Rough figures, taken from calculations and perturbed at random

Crystal; Space group; System; Theory; Transition level above valence band (-1/-3) [eV]
polar orthorhombic HfO2; Pca2_1; Mg-H pair (Mg(Hf)–H(i)); approximate HSE06 hybrid DFT; 4.38